Approximate values: calculated results with some random noise added.

We consider v_Zn–Na_Zn in zinc-blende ZnS (#216) (remark: Na_Zn–v_Zn can rearrange into a lower defect), for which the approximate HSE06 hybrid DFT metastable transition level ε(2-/3-) measured down from the CBM is about 1.9 eV.
Within the approximate HSE06 hybrid DFT approximation, the metastable transition level ε(+/0) measured down from the CBM for O_i–Al_Si in diamond cubic Si takes the value about 0.76 eV.
This section concerns P on Si's site next to a vacancy of Si in α-quartz SiO2 (P3221) (remark: P_Si–v_Si(-3) may not be converged), whose metastable transition level ε(2-/3-) measured down from the CBM in approximate HSE06 hybrid DFT is 3.3 eV.
Checked the approximate HSE06 hybrid DFT metastable transition level ε(5+/4+) measured down from the CBM for the point defect C_O in HfO2 (#29) (remark: the host may rearrange around C_O(+4)) and got 3.92 eV.
The metastable transition level ε(0/-) measured down from the CBM for H_i–H_i in zircon-type ZrSiO4, according to approximate HSE06 hybrid DFT, is about 0.7 eV.
Property: metastable transition level ε(-/2-) measured down from the CBM; system: the point defect Sr_Hf in ZrHfO4 (#7, atomically ordered alloy); approximate HSE06 hybrid DFT value: about 5.1 eV.
What does approximate HSE06 hybrid DFT give for the metastable transition level ε(-/2-) measured down from the CBM of O_As–C_As in zinc-blende AlAs? 0.7 eV.
For Ba on Hf's site next to Lu on Hf's site in monoclinic HfO2 (P21/c), approximate HSE06 hybrid DFT gives the metastable transition level ε(2-/3-) measured down from the CBM as 3.75 eV.
